A fitted model's guesses for possibly hypothetical materials

[ML-DFT (r2SCAN)] Sc₆NiGe₂ in P6̄2m, No. 189, neutral Ge monovacancy (V_Ge), μ_Ge at the Ge-rich limit: formation enthalpy = 3.35 eV
[ML-r2SCAN+rVV10] BaMgBi₂ in I4/mmm, No. 139, neutral Mg monovacancy (V_Mg), μ_Mg at the Mg-rich limit: formation enthalpy = 1.64 eV
[ML-r2SCAN+U] CaMnBiN₄ in Pnma, No. 62, neutral N monovacancy (V_N), μ_N at the N-rich limit: formation enthalpy = 0.12 eV
[ML-DFT (r2SCAN)] Mn₆CoIn₂ in P6̄2m, No. 189, neutral Co monovacancy (V_Co), μ_Co at the Co-rich limit: formation enthalpy = 1.08 eV
[ML-DFT (r2SCAN)] SrGa6 in Pm-3m, neutral Ga vacancy, Ga-rich: formation enthalpy = 0.56 eV
[ML-r2SCAN+rVV10] C₁₆H₁₀O₁₀Zn₂ in P1̄, No. 2, neutral O monovacancy (V_O), μ_O at the O-rich limit: formation enthalpy = 3.74 eV
[ML-DFT (r2SCAN)] AlSnTe in R3̄m, No. 166, neutral Te monovacancy (V_Te), μ_Te at the Te-rich limit: formation enthalpy = 3.03 eV
[ML-DFT (PBEsol)] Ba₂GaN in Pnma, No. 62, neutral N monovacancy (V_N), μ_N at the N-rich limit: formation enthalpy = 1.37 eV
[ML-DFT (r2SCAN)] zinc fluoride in P4₂/mnm, No. 136, neutral Zn monovacancy (V_Zn), μ_Zn at the Zn-rich limit: formation enthalpy = 9.04 eV
[ML-DFT (r2SCAN)] Ta3W2B12 in P6/mmm, neutral B vacancy, B-rich: formation enthalpy = -0.55 eV
[ML-r2SCAN+rVV10] Rb₂Te₂ in P6₃/mmc, No. 194, neutral Te monovacancy (V_Te), μ_Te at the Te-rich limit: formation enthalpy = 0.98 eV
[ML-r2SCAN+rVV10] Rb9YTe6 in I4/m, neutral Y vacancy, Y-rich: formation enthalpy = 5.96 eV